crystal, space group, case, theory, remark, result
Ge5Se7, C2/m, -, ML-r2SCAN+rVV10, -, plasma frequency ωp 2.48 eV
Li2CN2, I4/mmm, N vacancy, ML-r2SCAN with HSE06 band edges, further charges may be stable, (+/0) CTL above the VBM 3.81 eV
CuIn5Se4S4, P-42m, -, ML-r2SCAN+rVV10, -, effective mass of a hole (m*h) 1.86 mₑ
ML MoSi2N4/TiTe2 interface, -, -, ML-r2SCAN+rVV10 with HSE06 band edges, this method failed a lab check, n-type barrier height 1.36 eV